Rough figures, taken from calculations and perturbed at random

Compound & Symmetry & Case & Functional & Result \\
\hline
beta-Si3N4 & P63/m & complex of a H_i interstitial and an extra, interstitial O atom & approximate HSE06 & pair binding energy for a Fermi level at the valence band's top 0.09 eV \\
zinc-blende ZnS & F-43m & first-neighbour pair formed by the Ag-on-Zn substitution and a vacancy left by a missing S atom & approximate HSE06 & binding energy when E_F lies at the valence band's top 0.64 eV \\